{"compound": "amorphous La0.49Si0.36Mg0.15O1.605", "method": "ML-DFT (r2SCAN)", "remark": "a learned potential made the glass", "predicted energy gap including band tails [eV]": 4.40}
{"compound": "amorphous Si0.7Ti0.3O2", "method": "ML-hybrid DFT (HSE06)", "remark": "a learned potential made the glass", "predicted energy gap including band tails [eV]": 4.84}
{"compound": "amorphous Si0.17As0.29Se0.54", "method": "ML-r2SCAN+D3", "remark": "a learned potential made the glass", "predicted bandgap energy with band tails omitted [eV]": 1.94}
{"compound": "amorphous silicon strontium oxynitride (Sr/(Si+Sr) = 0.23, N/(N+O) = 0.36)", "method": "ML-DFT (r2SCAN)", "remark": "a learned potential made the glass", "predicted energy gap including band tails [eV]": 3.37}
{"compound": "amorphous Ga51Sb15Se34", "method": "ML-hybrid DFT (HSE06)", "remark": "a learned potential made the glass", "predicted bandgap energy with band tails omitted [eV]": 1.87}
{"compound": "amorphous Si0.81Al0.19O1.91", "method": "ML-DFT (r2SCAN)", "remark": "a learned potential made the glass", "predicted energy gap including band tails [eV]": 5.01}
{"compound": "amorphous Si0.39Ta0.37Al0.24O2.065", "method": "ML-DFT (r2SCAN)", "remark": "a learned potential made the glass", "predicted energy gap including band tails [eV]": 3.76}
{"compound": "amorphous Ge0.39As0.09Te0.52", "method": "ML-hybrid DFT (HSE06)", "remark": "a learned potential made the glass", "predicted bandgap energy with band tails omitted [eV]": 1.24}
{"compound": "amorphous Sb0.28Te0.45Se0.27", "method": "ML-r2SCAN+D3", "remark": "a learned potential made the glass", "predicted bandgap energy with band tails omitted [eV]": 0.95}
{"compound": "amorphous Si91Mg9 oxynitride with 6% N", "method": "ML-hybrid DFT (HSE06)", "remark": "a learned potential made the glass", "predicted energy gap including band tails [eV]": 5.28}
{"compound": "amorphous Si44Y42Mg14 oxynitride with 10% N", "method": "ML-DFT (r2SCAN)", "remark": "a learned potential made the glass", "predicted energy gap including band tails [eV]": 3.91}
{"compound": "amorphous As40Te51Se9", "method": "ML-r2SCAN+D3", "remark": "a learned potential made the glass", "predicted bandgap energy with band tails omitted [eV]": 1.06}